Estimates, from a fitted model

# ML-estimated elastic modulus E [GPa]; ML-estimated volume per atom [Å³]; ML-estimated enthalpy of formation [eV per atom]; ML-estimated hardness [HV]
Hf₀.₁₈Nb₀.₈₂B₂ (#191) 539 9.1 -0.79 2400
CeO₆ 40.7 15.4 -1.5 310
Fe₂Sn₀.₄Ti₀.₆ (#194) 181 13.5 -0.21 800
TiNi0.92Co0.08Sn 167 17.3 -0.56 652
Hg2H14C12BrN17 14.2 12.4 0.22 110
Nb13H9SeO 179 11.6 -0.42 775
LaCr₂ (#227) 53 19.6 0.16 330
LaGa 79 28 -0.66 280